Estimates, from a fitted model

# ML-estimated average volume per atom [Å³]
Ba2InSe6 = 30
Mn2Nb2Cd4GeO13 = 12.3
ReI4 = 37
CsH4C6Br3N2O3 (#11) = 15.7
In2PbO4 = 14.3
Na3V4ClO12 = 14.6
Sc5P3 = 18.9
Ca2LaTaN4 = 16.2